Estimates, from a fitted model

Columns: ML-estimated highest optical mode frequency [cm⁻¹]; ML-estimated Debye temperature θ_D [kelvin]; ML-estimated average volume per atom [Å^3]; ML-estimated rigidity modulus [GPa]; ML-estimated formation enthalpy [eV per atom]
Tl₂MnF₆: 580 163 16.34 10.3 -2.30
Nb₀.₄₈Ti₀.₅₂N: 580 666 10.08 178 -1.53
Cs₂NaMnB₆S₆: 1200 263 21.8 17.3 -0.76
KAg(CAl)₂: 850 420 15.95 53 -0.07
MnPS₁.₆Se₁.₄: 570 216 22.2 18.2 -0.61
Hf3Ag2S7: 360 216 21.6 24.0 -1.36
MnCu₂O₃: 570 358 10.73 37.7 -1.20
KY₂F₇: 470 399 14.21 36.4 -4.19